Rough figures, taken from calculations and perturbed at random.

With approximate HSE06, the energy change on moving the impurity from the main interface site to the Ga site in the bulk of GaAs for Mg in place of Al or Ga at the interface of Al0.25Ga0.75As on GaAs(001) (1.56×10¹⁴ per cm²) is about -0.04 eV.
For the phosphorus-nitrogen pair (P_N–N_i) in hexagonal GaN (remark: P_N–N_i(+3) has rearranged away from the named sites), the metastable (+2/+3) charge transition level below the CBM at the approximate HSE06 level of theory is about 1.5 eV.
The short answer is that the approximate HSE06 (VASP, unrelaxed, k points: 2) impurity segregation energy from the bulk for a-Ti0.50(Si,Ge)0.50/Si0.5Ge0.5 contact sample no. 3 with Ga_Ge at film site no. 13 (8 Ti + 1 Si coordination) is about -0.29 eV.
The predicted (-1/0) charge transition level above the VBM for Ga on Ti's site next to Nb on Ti's site in rutile TiO2 (P42/mnm) (remark: sensitive to the host's soft mode), using approximate HSE06, is about 3.10 eV.
The predicted change in n-type Schottky barrier height for P for Si in the film (site 4, with 8 Ti and 1 Si as neighbours) at a contact of amorphous Ti0.50Si0.50 on Si, sample 23, using approximate r²SCAN (VASP, relaxed), is -0.01 eV.
For reference, the approximate HSE06 metastable (-1/0) charge transition level below the CBM for Be on Ga's site next to a vacancy of As in zinc-blende GaAs (F-43m) is -0.3 eV.
According to approximate r2SCAN, the binding energy Eb (energy released on pairing) for Zn_Ga′ + H_i^• → (Zn_Ga-H_i)^× for Zn on Ga's site next to interstitial H in wurtzite GaN (P63mc) equals 1.1 eV.
The approximate r2SCAN prediction for the migration barrier for 3D diffusion of Pt_i diffusion in ordered zinc-blende SiGe (q=0) is about 0.7 eV.
The predicted work of separation without relaxation for monolayer WSSe (Se side down) on Au(100), using approximate r²SCAN+rVV10, is about 0.99 J m⁻².
Estimated mean segregation energy ΔE_seg per point defect for Mo Σ3(111) with substitutional N at one expanded GB site in a cell of 2 times the boundary area (approximate r2SCAN): -1.4 eV.
The entry for the aluminum-vacancy pair (Al_Zn–V_S) in zinc-blende ZnS records the approximate HSE06 binding energy Eb (energy released on pairing) for Al_Zn^• + V_S′′ → (Al_Zn-V_S)′ as about 0.64 eV.
Based on approximate r2SCAN, the energy to transfer the dopant from the In0.5Ga0.5P interior to the interface for Si replacing Ga or In at the interface of In0.5Ga0.5P grown on GaAs(001) (0.78·10¹⁴ at./cm²) is estimated at -0.06 eV.
The entry for HfGe2 on CdSe(0001) (remark: this method failed a lab check: a barrier's change between two contacts on one III–V crystal; this method failed a lab check: a barrier's change between two nitrides or other such compounds on Si or Ge) records the approximate r²SCAN with HSE06 band edges Schottky barrier height for electrons as about -0.35 eV.
In the approximate HSE06 description of Te in place of Ge or Si at the interface of Ge on Si(001) (1.69×10¹⁴ per cm²), the ΔE_seg (bulk Si → interface) is about 0.04 eV.
Checked the approximate HSE06 (0/+1) charge transition level below the CBM for the arsenic-carbon pair (As_C–C_i) in cubic diamond (C) and got 3.49 eV.
Within approximate HSE06, the binding energy Eb (energy released on pairing) for C_O^• + La_Zr′ → (C_O-La_Zr)^× for C on O's site next to La on Zr's site in monoclinic ZrO2 (P21/c) comes to 1.27 eV.
If approximate r2SCAN is used for C on O's site next to Ti on Hf's site in HfZrO4 (Pc, an ordered alloy), the resulting lowest energy found at a separation of 4.48 Å relative to the nearest-neighbor pair (charge state -2) is about 0.68 eV.
Approximate HSE06 predicts the binding energy Eb (energy released on pairing) for H_i^• + H_i^• → (H_i-H_i)^•• for the hydrogen-hydrogen pair (H_i–H_i) in α-SnO to be 0.1 eV.
